Surrogate-model predictions

## zinc-blende ZnS, nearest-neighbour configuration of the Ca_Zn substitutional defect and an extra Co atom between lattice sites
ML-HSE06 results
remark: shallow levels aren't counted
energy of the +2/+1 transition above the valence band top: 0.66 eV

## zircon (ZrSiO4), F on O's site next to interstitial Mn
ML-predicted HSE06 results
binding energy (positive if they attract) (F_O(+1) + Mn_i(+1) → F_O–Mn_i(+2)): -0.13 eV

## wurtzite GaN (space group P63mc), C on N's site next to interstitial Mn
estimated HSE06 results
pair binding energy at total charge +1: 1.77 eV

## monoclinic ZrO2, K on Zr's site next to a vacancy of O
ML-HSE06 results
defect-pair binding energy for K_Zr(-3) + v_O(+2) → K_Zr–v_O(-1): 2.63 eV

## 4H-SiC, Ag atom occupying a Si site next to N on the C site
ML-HSE06 results
complex binding energy with E_F at mid-gap: 2.01 eV

## silicon, complex of a Co atom at an interstitial site and a Fe_i interstitial
estimated HSE06 results
binding energy of the pair in charge state 0: 0.34 eV

## monoclinic HfO2, Ba_Hf-N_i pair
ML-HSE06 results
binding energy (positive if they attract) (Ba_Hf(0) + N_i(+3) → Ba_Hf–N_i(+3)): 1.14 eV

## bixbyite In2O3 (space group Ia-3), Fe atom occupying an In site paired with a Zr_In substitution
ML-estimated HSE06 results
remark: shallow levels aren't counted
transition level above valence band (+2/+1): 0.25 eV

## zinc-blende GaSb, Be on Ga's site next to K on Ga's site
ML-estimated HSE06 results
remark: shallow levels aren't counted
ε(0/-1) − E_V: 0.12 eV

## quartz-type GeO2, S at an O site beside N in place of one O atom
estimated HSE06 results
remark: shallow levels aren't counted
0/-1 ionization level above the VBM: 3.56 eV

## α-Al2O3, Ag_Al-N_i pair
ML-estimated HSE06 results
binding energy for all-neutral constituents: 3.35 eV

## zinc-blende ZnTe, substitutional Re on the Zn sublattice diffusing with a Zn vacancy in charge state -1
ML-HSE06 results
migration barrier: 1.76 eV

## InGaZnO4 (space group P2/m), Sb-on-Zn substitution in the first coordination shell of one Al atom in place of a host Ga atom, an ordered alloy
ML-predicted HSE06 results
remark: shallow levels aren't counted
transition level above valence band (+2/+1): 2.1 eV

## hexagonal La2O3 (space group P-3m1), Al atom occupying a La site paired with a Se_O substitution
ML-HSE06 results
remark: shallow levels aren't counted
E(+4/+2) − E_VBM: 1.25 eV

## 2H-AlN, Mo in place of one Al atom next to Sc on the Al site
ML-predicted HSE06 results
remark: shallow levels aren't counted
+2/+1 charge-state transition energy above the VBM: 1.91 eV

## monoclinic Ga2O3, Ti on Ga's site next to Y on Ga's site
ML-estimated HSE06 results
binding energy (attraction positive) for Ti_Ga(+1) + Y_Ga(0) → Ti_Ga–Y_Ga(+1): 0.14 eV

## SiGe (space group F-43m), Ta interstitial in the +3 charge state, ordered zinc-blende
ML-estimated HSE06 results
activation energy for migration: 1.97 eV

## InGaAs2 (space group P-4m2), migration of interstitial I, ordered zinc-blende, charge -1
ML-estimated r2SCAN results
rate-limiting migration barrier: 0.72 eV

## HfZrO4 (space group Pc), nearest-neighbor pair of a copper atom at an interstitial site and silicon substituting for hafnium, an ordered alloy
ML-predicted HSE06 results
remark: shallow levels aren't counted
(+1/-1) level measured from the valence band maximum: 4.54 eV

## orthorhombic Si2N2O, complex of As on the N site and interstitial F
surrogate HSE06 results
remark: shallow levels aren't counted
-1/-3 ionization level above the VBM: 6 eV

## cubic diamond (C), vanadium on a lattice site adjacent to Zn on a lattice site
ML-predicted HSE06 results
binding energy of the complex (positive means attraction) for vanadium_C^× + Zn_C′ → (vanadium_C–Zn_C)′: 3.97 eV

## Ge (space group Fd-3m), -2 state of substitutional P on the Ge sublattice diffusing with a Ge vacancy, diamond-cubic
estimated r2SCAN results
migration barrier: 1.19 eV

## zinc-blende AlAs (space group F-43m), complex of Ti substituting for Al and Zr on the Al site
ML-predicted HSE06 results
remark: shallow levels aren't counted
transition level above valence band (+1/0): 1.48 eV

## litharge-type SnO, extra N atom between lattice sites next to S at a site normally held by O
estimated HSE06 results
binding energy (positive if they attract) (between neutral defects): 0.09 eV

## wurtzite ZnO, Zr on the Zn sublattice adjacent to a single Si atom replacing Zn
ML-estimated HSE06 results
charge-conserving binding energy for Si_Zn(+2) + Zr_Zn(+2) + 2 e⁻ → Si_Zn–Zr_Zn(+2): -0.87 eV

## 2H-WSe2 (space group P63/mmc), nearest-neighbor pair of N replacing a Se atom and Be on the W site
ML-HSE06 results
binding energy of the neutral pair: 0.05 eV

## TaN (space group P-6m2), substitutional Au on the N sublattice diffusing with a N vacancy, WC-type
ML-predicted r2SCAN results
migration barrier: 5.05 eV

## zinc-blende GaAs, single Zr atom replacing Ga directly beside the F_As substitutional defect
estimated HSE06 results
binding energy (positive if they attract) (F_As(+2) + Zr_Ga(+1) → F_As–Zr_Ga(+3)): -0.17 eV

## bixbyite Y2O3, Be_Y substitution next to a manganese atom at an interstitial site
ML-predicted HSE06 results
neutral binding energy: 3.9 eV

## cubic BN, nearest-neighbour configuration of substitutional Hf on the B site and As on the B sublattice
ML-HSE06 results
binding energy, neutral complex from neutral partners: 1.19 eV

## anatase TiO2, W_Ti substitutional defect and substitutional Sr on the Ti site on neighbouring sites
ML-estimated HSE06 results
remark: shallow levels aren't counted
0/-1 ionization level above the VBM: 3.43 eV

## zinc-blende InP, Mo substituting for In in the first coordination shell of As occupying one In site
surrogate HSE06 results
energy lowering upon pairing, As_In(0) + Mo_In(0) → As_In–Mo_In(0): 0.33 eV